Estimated by a model fitted to DFT

According to ML-estimated r2SCAN+rVV10, hcp Os(0001) on top of cubic LaPd3(111) has a work of separation of 3.45 J/m2.

At the ML-estimated r2SCAN+rVV10 level, L12 CuAu3(100) on top of cubic NbN(100) shows a work of separation of 1.97 J/m2.

According to ML-estimated r2SCAN+rVV10, FeB-type ZrGe(001) on top of orthorhombic Ag3PSe4(010) (remark: this method failed a lab check: work of separation) has a work of separation of 1.54 J/m2.

According to ML-estimated r2SCAN+rVV10, Pb(001) on BaF2(111) (fluorite structure) (remark: this method failed a lab check: a work of adhesion's change between two substrates) has a work of separation of 0.26 J/m2.

According to ML-estimated r2SCAN+rVV10, Cc Cu2SiS3(010) on F-43m CdS(110) has a work of separation of 0.51 J/m2.

According to ML-estimated r2SCAN+rVV10, hexagonal Ru7B3(10-10) on top of rhombohedral AlF3(01-12) (remark: this method failed a lab check: work of separation) has a work of separation of 0.63 J/m2.

At the ML-estimated r2SCAN+rVV10 level, Nb2C(0001) (anti-CdI2 type) covered by Sn(100) (remark: this method has passed no lab check, and failed one on pairs that react) shows a work of separation of 3.26 J/m2.

At the ML-estimated r2SCAN+rVV10 level, bcc Cs(110) on top of rhombohedral GaF3(10-14) (remark: this method failed a lab check: work of separation) shows a work of separation of 1.38 J/m2.

At the ML-estimated r2SCAN+rVV10 level, α-Al(111) on top of orthorhombic Ir2Si(100) shows a work of separation of 4.61 J/m2.

At the ML-estimated r2SCAN+rVV10 level, hexagonal YB2(11-20) on top of CsCl-type PrCd(100) shows a work of separation of 2.38 J/m2.

At the ML-estimated r2SCAN+rVV10 level, Zr-terminated ZrB2(0001) (aluminium diboride type) covered by Sn(100) (remark: this method has passed no lab check, and failed one on pairs that react) shows a work of separation of 3.28 J/m2.

At the ML-estimated r2SCAN+rVV10 level, Na(110) on NaF(110) (rock salt structure) (remark: this method failed a lab check: a work of adhesion's change between two substrates) shows a work of separation of 0.42 J/m2.

At the ML-estimated r2SCAN+rVV10 level, tetragonal BAsO4(100) on top of hexagonal CdSe(10-10) shows a work of separation of 0.49 J/m2.

According to ML-estimated r2SCAN+rVV10, cubic HfRu(110) on top of orthorhombic Ag5SbS4(010) (remark: this method failed a lab check: work of separation) has a work of separation of 2.7 J/m2.

According to ML-estimated r2SCAN+rVV10, cubic TaIr3(110) on top of tetragonal BaCu2O2(001) (remark: this method failed a lab check: work of separation) has a work of separation of 2.82 J/m2.

According to ML-estimated r2SCAN+rVV10, Fm-3m Al(110) on R-3m BaSiF6(10-10) (remark: this method failed a lab check: work of separation) has a work of separation of 0.25 J/m2.